| Compound | Space group | Functional | Predicted E_gap [eV] |
|---|---|---|---|
| Mg4Cu3Pd8Au | #44 | ML-r²SCAN | 0.0 |
| Ra2ZnIrO6 | #15 | ML-r²SCAN | 0.7 |
| CaAgBiF6 | P42nm | ML-r²SCAN | 3.8 |
| Ba3YAl9S18 | P63/m | ML-r²SCAN | 3.4 |
| Sc6Ga5Cu40W4 | #47 | ML-r²SCAN | 0.0 |
| Y3Rh2Ag | #123 | ML-r²SCAN | 0.0 |
| RbNiCeSe3 | P21/m | ML-r2SCAN+rVV10 | 0.0 |
| MgAu4Co2Pt | #166 | ML-r²SCAN | 0.0 |